Rough figures, taken from calculations and perturbed at random

{"compound": "bixbyite In2O3", "space_group": "Ia-3", "system": "Mg on In's site next to Mo on In's site", "method": "approximate DFT-HSE06", "binding energy (positive if they attract) (Mg_In(-1) + Mo_In(+3) → Mg_In–Mo_In(+2)) [eV]": 0.98}
{"compound": "4H-silicon carbide", "space_group": "#186", "system": "complex formed by a F interstitial defect and an Al-on-Si substitution", "method": "approximate DFT-HSE06", "binding energy (positive if they attract) (between neutral defects) [eV]": 3.04}
{"compound": "polar orthorhombic hafnium dioxide", "space_group": "#29", "system": "complex formed by a Ti-on-Hf substitution and a F-on-O substitution", "method": "approximate DFT-HSE06", "binding energy (positive if they attract) (F_O(+1) + Ti_Hf(-2) → F_O–Ti_Hf(-1)) [eV]": 0.56}
{"compound": "magnesia (MgO)", "space_group": "#225", "system": "complex formed by a Ti-on-Mg substitution and a Sc-on-Mg substitution", "method": "approximate DFT-HSE06", "binding energy (positive if they attract) (Sc_Mg(+1) + Ti_Mg(+2) → Sc_Mg–Ti_Mg(+3)) [eV]": -0.66}
{"compound": "wurtzite gallium(III) nitride", "system": "complex formed by a Mg-on-Ga substitution and an As-on-N substitution", "method": "approximate DFT-HSE06", "remark": "As_N–Mg_Ga can rearrange into a lower defect", "binding energy (positive if they attract) (between neutral defects) [eV]": 0.93}
{"compound": "alpha-quartz silicon dioxide", "system": "complex formed by a Ga-on-Si substitution and an Al-on-Si substitution", "method": "approximate DFT-HSE06", "binding energy (positive if they attract) (Al_Si(-1) + Ga_Si(0) → Al_Si–Ga_Si(-1)) [eV]": 1.2}
{"compound": "sapphire (aluminium oxide)", "system": "complex formed by a Ca-on-Al substitution and a C-on-O substitution", "method": "approximate DFT-HSE06", "remark": "C_O–Ca_Al(-3) has rearranged away from the named sites", "binding energy (positive if they attract) (Fermi level at the conduction band's bottom) [eV]": -0.33}
{"compound": "ordered Hf0.5Zr0.5O2", "space_group": "#7", "system": "complex formed by an Y-on-Zr substitution and a La-on-Zr substitution, ordered alloy", "method": "approximate DFT-HSE06", "binding energy (positive if they attract) (between neutral defects) [eV]": 0.11}
{"compound": "wurtzite aluminum nitride", "space_group": "#186", "system": "complex formed by a Zn-on-Al substitution and a Ge-on-Al substitution", "method": "approximate DFT-HSE06", "binding energy (positive if they attract) (Fermi level at the conduction band's bottom) [eV]": -0.43}
{"compound": "β-gallia", "system": "complex formed by a Ti-on-Ga substitution and a Si-on-Ga substitution", "method": "approximate DFT-HSE06", "binding energy (positive if they attract) (Si_Ga(+1) + Ti_Ga(0) → Si_Ga–Ti_Ga(+1)) [eV]": 0.01}